## AlIn3LiP3STe (#44)
ML-r2SCAN+rVV10 results
mean κ_lat at 300 K with no phonon–isotope scattering (r2SCAN phonon BTE): 11 W/mK

## K3VO3S (P21/m), Cl on O's site
ML-HSE06 hybrid DFT results
remark: further charges may be stable
(+1/0) thermodynamic transition level above the valence band edge: 2.0 eV